Estimates from a network trained on simulations for known or invented materials (not simulated directly):

Crystal	Symmetry	System	Functional	Four phonon percent of heat carrying phonons scattering
Na₂Al₃AgS₆ (sodium aluminum silver sulfide)	P-62c	evaluated at temperature T = 300 K	ML-r2SCAN	19.7
Sc₂LaAuTe₂S₃	Pmmn	evaluated at temperature T = 300 K	ML-r²SCAN+rVV10	14.5